Machine-learning estimates, not calculations

crystal  space group  system  method  remark  result
diamond cubic Si  Fd-3m  interstitial Cl next to interstitial vanadium (V, which isn't a vacancy)  ML-estimated HSE06 hybrid DFT  -  binding energy Eb (Cl_{i}^{1+} + vanadium_{i}^{0} ⇌ (Cl_{i}-vanadium_{i})^{1+}, positive means attraction) 1.07 eV
zinc-blende SiGe  F-43m  Sr_Ge substitution beside Mg in place of one Ge atom, an ordered alloy  surrogate HSE06  -  charge-conserving binding energy for Mg_Ge(0) + Sr_Ge(+1) → Mg_Ge–Sr_Ge(+1) 1.29 eV
C  Fd-3m  nearest-neighbour configuration of one O atom in place of a host C atom and interstitial Cu  ML-HSE06  shallow levels aren't counted  ε(+1/0) referenced to the valence band edge 2.06 eV
Ga2O3  -  H interstitial, q = -1, β-phase  surrogate r2SCAN  -  migration barrier 0.95 eV